Approximate values: calculated results with some random noise added.

When Fm-3m ZrO2(110) on Fm-3m Mg2Ge(110) is treated with approximate r²SCAN+rVV10 with HSE06 band edges, the hole barrier from ZrO<sub>2</sub> into Mg<sub>2</sub>Ge is -4.06 eV.
Result for the cubic CdTe(100)/monoclinic CuNbO<sub>3</sub>(110) interface, approximate r²SCAN+rVV10 with HSE06 band edges level, hole barrier from CdTe into CuNbO<sub>3</sub>: about 1.49 eV.
As for the cubic InP(110)/cubic AlSb(110) interface, the hole barrier from InP into AlSb with approximate r²SCAN+rVV10 with HSE06 band edges comes out at -0.49 eV.
Entry for I-42m Ag2ZnSnS4(001) on P42/nmc HfO2(001): approximate r²SCAN+rVV10 with HSE06 band edges hole barrier from Ag<sub>2</sub>ZnSnS<sub>4</sub> into HfO<sub>2</sub> = about 3.9 eV.
The table lists the approximate r²SCAN+rVV10 with HSE06 band edges hole barrier from BeTe into CrN for the cubic BeTe(110)/cubic CrN(100) interface as -1.12 eV.
The value we adopt for the approximate r²SCAN+rVV10 with HSE06 band edges hole barrier from La<sub>2</sub>O<sub>3</sub> into AlInP<sub>2</sub> of the trigonal La<sub>2</sub>O<sub>3</sub>(0001)/tetragonal AlInP<sub>2</sub>(100) [zincblende (110)] interface is -2.7 eV.
